Predictions of a model fitted to DFT for known or invented materials:

Formula, Symmetry, Case, Method, Energy to exchange two nearby atoms [eV]
ordered AgGa0.5Al0.5O2, "I-4, #82", "single Al ↔ Ga site swap, charge: 0", ML-r2SCAN+rVV10, 0.05